# Values estimated by a neural network (not first-principles results)

crystal	symmetry	case	theory	remark	transition level above valence band (0/-1) [eV]
BaSi2O5	C2/c	N on O's site	ML-r2SCAN with HSE06 band edges	further charges may be stable	2.66
fresnoite (Ba2TiSi2O8)	-	N on the O site (N_O)	ML-DD-RSH-CAM	further charges may be stable	3.52